Task: estimate the ML-r2SCAN+rVV10 result for amorphous Ga94Ba6 oxide (remark: a learned potential made the glass).
Answer: Young's modulus 106 GPa

Q: What does ML-r2SCAN with HSE06's shift give for Se21Si52Sn27 glass (remark: a learned potential made the glass; this method failed a lab check)?
A: The predicted Tauc gap is 0.74 eV.

Task: estimate the ML-r²SCAN result for ZnAg4Pd5 (P2/m).
Answer: shear modulus 43.9 GPa

Q: What does ML-r2SCAN+rVV10 give for PdCoO2 (0001) [R-3m] on a Sc2C (0001) [P-3m1] substrate (remark: this method failed a lab check)?
A: The work of separation is 5.80 J/m².

Task: estimate the ML-r2SCAN+rVV10 result for Al0.53B0.47OxNy glass (N/(N+O) = 0.77) (remark: a learned potential made the glass).
Answer: formation energy -1.55 eV/atom

Task: estimate the ML model of a dielectric-dependent hybrid+SOC result for the β-Ga1.5Al0.5O3/β-Al1.25In0.25Ga0.5O3 heterojunction (substrate: β-AlGaO3(001)) (remark: this method failed a lab check).
Answer: electron barrier from the first layer into the second 0.23 eV

Task: estimate the ML-r2SCAN with HSE06 band edges result for a film of Er5Si3 on Si (100), with Pt segregation (remark: this method failed a lab check; 4f levels left out).
Answer: electron barrier 0.26 eV

Task: estimate the ML-r²SCAN result for La5AuGa4Al15 (I4mm).
Answer: shear modulus 40.2 GPa

Task: estimate the ML-r2SCAN+rVV10 result for Si0.59Sr0.3P0.11O1.755 glass (remark: a learned potential made the glass).
Answer: density 3.08 g/cm³

Q: What does ML-r2SCAN with HSE06 band edges give for S on the F site in magnesium fluoride (MgF2) (P4_2/mnm) (remark: further charges may be stable)?
A: The transition level above valence band (0/-1) is 5.78 eV.

Q: What does ML-r²SCAN give for the (103) surface plane of Sn2InAs (I-42d)?
A: The work function is 4.36 eV.

Task: estimate the ML-BEEF-vdW, on RPBE's structures result for the (010) surface plane of SnMgCa3Te5 (Imm2).
Answer: adsorption energy of O by BEEF-vdW 0.54 eV